Machine-learning estimates, not calculations

formula & space group & system & theory & result \\
\hline
4H-SiC & P63mc & Cl atom at an interstitial site beside C substituting for Si & ML-predicted HSE06 & binding energy (positive if they attract) (C_Si(0) + Cl_i(-1) → C_Si–Cl_i(-1)) 0.92 eV \\
wurtzite GaN & - & F on N's site next to interstitial Cr & estimated HSE06 & binding energy of the pair in charge state +2 0.64 eV \\
monoclinic HfO2 & P21/c & complex of Y on the Hf sublattice and S occupying one O site at nearest-neighbour separation & surrogate HSE06 & association energy for S_O(+4) + Y_Hf(-1) → S_O–Y_Hf(+3) 1.22 eV \\
wurtzite AlN & P63mc & Si_N-Mn_i pair & ML-predicted HSE06 & neutral binding energy 2.44 eV \\
beta-Si3N4 & P63/m & Hf at a site normally held by Si and Zr substituting for Si side by side & ML-HSE06 & binding energy (positive if they attract) (Hf_Si(-1) + Zr_Si(-1) → Hf_Si–Zr_Si(-2)) 0.43 eV \\
InGaZnO4 & P2/m & Mg on In's site next to Te on O's site, an ordered alloy & ML-HSE06 & stabilization energy of the pair in Mg_In(-1) + Te_O(+2) → Mg_In–Te_O(+1) 1.37 eV \\
zinc-blende InP & - & Ag on In's site next to S on P's site & ML-predicted HSE06 & energy released by the reaction Ag_In(-2) + S_P(+1) → Ag_In–S_P(-1) 0.93 eV \\
c-Si & - & Al_Si substitutional defect in the first coordination shell of one Ga atom in place of a host Si atom & ML-estimated HSE06 & binding energy (attraction positive) for Al_Si(-1) + Ga_Si(-1) + h⁺ → Al_Si–Ga_Si(-1) 0.19 eV \\
zinc-blende GaP & F-43m & Y_Ga-H_i complex & surrogate HSE06 & complex binding energy for total charge +1 0.41 eV \\
hafnon, HfSiO4 & - & C on the O sublattice with one Y atom in place of a host Hf atom as its nearest neighbour & ML-HSE06 & charge-conserving binding energy for C_O(-1) + Y_Hf(-1) → C_O–Y_Hf(-2) -0.52 eV \\
tetragonal SrTiO3 & I4/mcm & Li substituting for Ti paired with an extra, interstitial H atom & ML-HSE06 & complex binding energy for total charge 0 0.39 eV \\
rhombohedral LaAlO3 & - & Ag-on-La substitution directly beside the Ca_Al substitutional defect & surrogate HSE06 & binding energy (positive if they attract) (between neutral defects) 1.23 eV \\